Estimated by a model fitted to DFT

{"formula": "4H-silicon carbide", "case": "nearest-neighbor O(Si)–Sb(C) pair", "xc": "ML-predicted HSE", "binding energy (positive if they attract) (Fermi level at the conduction band's bottom) [eV]": 3.58}
{"formula": "bixbyite indium sesquioxide", "case": "nearest-neighbor Ba(In)–Hf(In) pair", "xc": "ML-estimated HSE", "binding energy (positive if they attract) (Fermi level at the conduction band's bottom) [eV]": 0.54}
{"formula": "sapphire (aluminium oxide)", "case": "nearest-neighbor Sr(Al)–Be(i) pair", "xc": "estimated HSE", "binding energy (positive if they attract) (between neutral defects) [eV]": 4.84}
{"formula": "alpha-gallium(III) nitride", "case": "nearest-neighbor Si(Ga)–Be(i) pair", "xc": "estimated HSE", "binding energy (positive if they attract) (between neutral defects) [eV]": -0.2}
{"formula": "diamond cubic silicon", "case": "nearest-neighbor Ag(Si)–Sn(Si) pair", "xc": "estimated HSE", "binding energy (positive if they attract) (Ag_Si(-1) + Sn_Si(0) → Ag_Si–Sn_Si(-1)) [eV]": 0.31}
{"formula": "monoclinic zirconium oxide", "case": "nearest-neighbor Fe(i)–N(i) pair", "xc": "ML-estimated HSE", "binding energy (positive if they attract) (Fe_i(+2) + N_i(+1) → Fe_i–N_i(+3)) [eV]": 0.33}
{"formula": "zincblende gallium(III) arsenide", "sg": "F-43m, No. 216", "case": "nearest-neighbor Cu(Ga)–Mn(Ga) pair", "xc": "ML-HSE", "binding energy (positive if they attract) (Cu_Ga(-1) + Mn_Ga(-1) → Cu_Ga–Mn_Ga(-2)) [eV]": 0.03}
{"formula": "zinc-blende GaP", "sg": "F-43m", "case": "In on Ga's site next to interstitial Fe", "xc": "ML-predicted HSE", "binding energy (positive if they attract) (In_Ga(0) + Fe_i(0) → In_Ga–Fe_i(0)) [eV]": 0.06}
{"formula": "low quartz (silicon dioxide)", "case": "nearest-neighbor Sb(Si)–H(i) pair", "xc": "surrogate HSE", "binding energy (positive if they attract) (Sb_Si(-1) + H_i(+1) → Sb_Si–H_i(0)) [eV]": 3.07}
{"formula": "baddeleyite-type hafnium dioxide", "case": "nearest-neighbor Si(Hf)–Ni(i) pair", "xc": "ML-HSE", "binding energy (positive if they attract) (Fermi level at the conduction band's bottom) [eV]": 0.89}
{"formula": "hexagonal germanium oxide", "case": "nearest-neighbor Cd(Ge)–Mg(Ge) pair", "xc": "estimated HSE", "binding energy (positive if they attract) (Cd_Ge(-1) + Mg_Ge(0) → Cd_Ge–Mg_Ge(-1)) [eV]": 1.74}
{"formula": "cubic indium(III) phosphide", "sg": "F-43m, No. 216", "case": "nearest-neighbor Sn(In)–K(i) pair", "xc": "ML-predicted HSE", "binding energy (positive if they attract) (Sn_In(+1) + K_i(+1) → Sn_In–K_i(+2)) [eV]": -0.3}
{"formula": "rutile stannic oxide", "sg": "P42/mnm, No. 136", "case": "vacancy on the O sublattice complexed with interstitial vanadium", "xc": "ML-HSE", "binding energy (positive if they attract) (v_O(+1) + vanadium_i(+2) → v_O–vanadium_i(+3)) [eV]": 0.42}
{"formula": "2H-tungsten diselenide", "sg": "P63/mmc, No. 194", "case": "nearest-neighbor Re(W)–Sc(W) pair", "xc": "surrogate HSE", "binding energy (positive if they attract) (Fermi level at the valence band's top) [eV]": 0.33}
{"formula": "h-boron nitride", "case": "nearest-neighbor F(N)–Sn(B) pair", "xc": "ML-estimated HSE", "binding energy (positive if they attract) (between neutral defects) [eV]": 3.8}
{"formula": "HfZrO4", "sg": "Pc", "case": "Al on Hf's site next to interstitial Li, an ordered alloy", "xc": "surrogate HSE", "binding energy (positive if they attract) (between neutral defects) [eV]": 5.14}
{"formula": "wurtzite aluminum nitride", "case": "nearest-neighbor Ge(Al)–Sn(Al) pair", "xc": "surrogate HSE", "binding energy (positive if they attract) (Ge_Al(-1) + Sn_Al(-1) → Ge_Al–Sn_Al(-2)) [eV]": 0.37}
{"formula": "ZrSiO4", "sg": "I41/amd", "case": "Si on O's site next to Zn on Si's site", "xc": "ML-predicted HSE", "binding energy (positive if they attract) (Fermi level at the valence band's top) [eV]": 4.07}
{"formula": "hexagonal lanthanum(III) oxide", "case": "nearest-neighbor Be(La)–Mg(La) pair", "xc": "surrogate HSE", "binding energy (positive if they attract) (between neutral defects) [eV]": 0.77}
{"formula": "wurtzite BeO", "sg": "P63mc", "case": "Ag on Be's site next to B on Be's site", "xc": "estimated HSE", "binding energy (positive if they attract) (Fermi level at the valence band's top) [eV]": -0.15}
{"formula": "tetragonal hafnium orthosilicate (HfSiO4)", "sg": "I41/amd, No. 141", "case": "nearest-neighbor Lu(Si)–Sn(Si) pair", "xc": "ML-HSE", "binding energy (positive if they attract) (Fermi level at the conduction band's bottom) [eV]": -2.28}
{"formula": "monoclinic IGZO (InGaZnO4)", "sg": "P2/m, No. 10", "case": "nearest-neighbor Na(Zn)–Sc(Ga) pair, ordered alloy", "xc": "estimated HSE", "binding energy (positive if they attract) (Fermi level at the conduction band's bottom) [eV]": 0.01}